Source of all values: a machine-learned model estimating the named method's output, not calculations or measurements. Some random noise has been added.

Turning to TiN(001) deposited over a sheet density of 1.3e15 C atoms per cm² on fluorite-type ThO2(110) (remark: this method failed a lab check: a work of adhesion's change between two substrates), the ML-r2SCAN+rVV10 interfacial work of separation amounts to 0.8 J/m2.
Checked the ML-HSE06 pairing energy (isolated neutral defects minus neutral pair, positive if bound) for germanium with Zr at an interstitial site sitting right next to the Pt_i defect and got 1.37 eV.
Note on In substituting for Si at the boundary between Si(111) and a film of YPb2 (remark: an idealized interface): solute segregation energy (energy with the dopant at its preferred interface site less that with it in the semiconductor) with ML-r2SCAN is -1.07 eV.
As for the Au(111)/A-type sesquioxide-type La2O3(0001) junction incorporating 9.6e14 atoms/cm² of H (remark: not checked against measurements), the film-substrate work of separation (including relaxation, with the impurity remaining on the surface where it is more stable) with ML-r2SCAN comes out at 0.44 J/m².
For Te substituting for Si in the interfacial region of EuSi2/SiGe(001) (remark: an idealized interface), the interfacial segregation energy (energy at the preferred interface site, taking the semiconductor interior as zero) at the ML-r2SCAN level of theory is about -1.43 eV.
For the first-neighbour pair formed by a single Au interstitial and Cd substituting for In in InP, we find the ML-HSE06 neutral binding energy (referenced to the two isolated neutral defects, positive if pairing is favoured) to be 1.3 eV.
The interface segregation energy that ML-r2SCAN assigns to substitutional Se on the Si site in the interfacial region of ScPd2Ga (relaxed from COD 1523491)/Si(001) (remark: an idealized interface) is -1.5 eV.
Method: ML-r2SCAN; property: work of separation (relaxed separated slabs minus the joined interface, per unit area, with the impurity on its preferred side); structure: the W(110)/fluorite-type ThO2(111) stack with an amount of H equivalent to 0.20 ML between the layers (remark: not checked against measurements); value: about 0.92 J/m2.
For the Co(0001)/orthorhombic perovskite-type LaScO3(100) stack with an amount of O equivalent to 0.14 ML between the layers (remark: not checked against measurements), we find the ML-r2SCAN work of separation (relaxed separated slabs minus the joined interface, per unit area, with the impurity on its preferred side) to be 1.4 J/m2.
Note on ScB2(10-11) (aluminium diboride structure) coated with RuAl(110), with N impurities at 6.0e14 cm⁻² at the boundary (remark: not checked against measurements): work of separation (relaxed, with the impurity staying on whichever surface gives the lower energy) with ML-r2SCAN is 2.7 J/m2.
The ML-HSE06 functional places the total complex binding energy (summed formation energies of the neutral constituents minus that of the neutral cluster) for the vacancy-centred BSb3V cluster in germanium at about 4.43 eV.
